Crystal  Space group  Functional  ρλ product along the least favorable axis [×10⁻¹⁶ Ω m²]
La2InCoAg5Au2  C2/m, #12  ML-r2SCAN  33
Zr6Pt5Au  Immm  ML-r2SCAN  11
Ba3Ir4Ge16  I4/mmm  ML-r2SCAN  31
La$_{4}$Zr$_{4}$Co$_{7}$Si$_{8}$As$_{6}$  No. 107  ML-r2SCAN  77